Machine-learning estimates, not calculations

formula, method, remark, work of separation [J/m²]
Pm-3m ScPd3(100) on Pnma NdScO3(100), ML-r²SCAN+rVV10, this method failed a lab check: work of separation, 1.82
Cmcm CaAg(001) on P-3m1 Nd2O3(01-11), ML-r²SCAN+rVV10, this method failed a lab check: work of separation, 1.05
PtGe2(010) [Pnnm]/CdS(100) [F-43m] stack, ML-r²SCAN+rVV10, this method failed a lab check: work of separation, 0.99
Ni2Si(101) [Pnma]/TaB(111) [Cmcm] stack, ML-r²SCAN+rVV10, -, 4.66
LaNbO4(22-1) [C2/c]/Ag3PSe4(010) [Pmn21] stack, ML-r²SCAN+rVV10, -, 0.69
Pd4Se(110) [P-421c]/Si(110) [Fd-3m] stack, ML-r²SCAN+rVV10, this method failed a lab check: work of separation, 3.93
NdOCl(001) [P4/nmm]/GaP(100) [F-43m] stack, ML-r²SCAN+rVV10, -, 0.48
Cu3Al(100) [Pmmn]/MgSb2O6(101) [P42/mnm] stack, ML-r²SCAN+rVV10, this method failed a lab check: work of separation, 1.76
P-6m2 TaN(11-20) on Pm-3m ScAl3(111), ML-r²SCAN+rVV10, -, 3.44
TmTl(110) [Pm-3m]/PtCoO2(01-12) [R-3m] stack, ML-r²SCAN+rVV10, -, 3.14
Nb3Sn(110) [Pm-3n]/TiSi2(010) [Cmcm] stack, ML-r²SCAN+rVV10, -, 4.77
C2/m NbAs2(20-1) on R-3m SrNiF6(10-10), ML-r²SCAN+rVV10, this method failed a lab check: work of separation, 1.46
Sn(101) [I41/amd]/LuS(100) [Fm-3m] stack, ML-r²SCAN+rVV10, -, 1.23
CuAl2(110) [I4/mcm]/RuB2(001) [Pmmn] stack, ML-r²SCAN+rVV10, -, 3.75
CsPbCl3(110) [Pm-3m]/Ge(110) [Fd-3m] stack, ML-r²SCAN+rVV10, -, 0.52
P-4m2 InGaP2(100) [zincblende (110)] on Pnma Sb2Se3(100), ML-r²SCAN+rVV10, -, 0.38
ZnAl2Te4(100) [I-4]/SiSe2(110) [Ibam] stack, ML-r²SCAN+rVV10, -, 0.18
SiSe2(110) [Ibam]/Ga2Te5(121) [I4/m] stack, ML-r²SCAN+rVV10, -, 0.22
GaF3(01-12) [R-3c]/K2Te(110) [Fm-3m] stack, ML-r²SCAN+rVV10, -, 0.56
Pm-3m TmMg(100) on P6/mmm YSi2(10-10), ML-r²SCAN+rVV10, -, 2.86
Fd-3m Ge(100) on Fd-3m ZnGa2O4(100), ML-r²SCAN+rVV10, -, 1.54
SrPd5(10-10) [P6/mmm]/Co2FeAl(111) [Fm-3m] stack, ML-r²SCAN+rVV10, -, 3.74
Nb5Ge3(110) [I4/mcm]/Mo3Te4(10-11) [R-3] stack, ML-r²SCAN+rVV10, -, 1.88
Be(10-10) [P63/mmc]/RuGa2(010) [Fddd] stack, ML-r²SCAN+rVV10, this method failed a lab check: work of separation, 3.05